Estimated by a model fitted to DFT

1. β-Ga2O3, 1NN complex of an extra Cu atom between lattice sites with Be on the Ga sublattice: ML-estimated HSE06 binding energy (positive if they attract) (Fermi level at mid-gap) 1.56 eV
2. zinc-blende GaAs, substitutional N on the As sublattice next to a C_i interstitial: ML-estimated HSE06 binding energy at E_F = mid-gap 1.25 eV